Surrogate-model predictions

- erbium(101̄0)/calcium(110) junction: ML-estimated r2SCAN+rVV10 work of separation 1.45 J/m²
- barium peroxide (001)/strontium hydride bromide (001) junction: ML-estimated r2SCAN+rVV10 work of separation 0.25 J/m²
- ZrRu(110)/scandium disilicate (110) junction: ML-estimated r2SCAN+rVV10 (remark: this method failed a lab check: work of separation) work of separation 1.43 J/m²
- antimony selenide (101)/terbium oxytelluride (103) junction: ML-estimated r2SCAN+rVV10 work of separation 0.52 J/m²
- iridium(111)/LiTl(110) junction: ML-estimated r2SCAN+rVV10 work of separation 3.14 J/m²
- P63/mmc V2AlC(0001) on F-43m CuI(111)A: ML-estimated r2SCAN+rVV10 (remark: this method failed a lab check: work of separation) work of separation 1.61 J/m²
- Pm-3m TbZn(110) on P6/mmm ScB2(10-11): ML-estimated r2SCAN+rVV10 work of separation 2.47 J/m²
- praseodymium dihydride (111)/ruthenium(101̄0) junction: ML-estimated r2SCAN+rVV10 work of separation 3.33 J/m²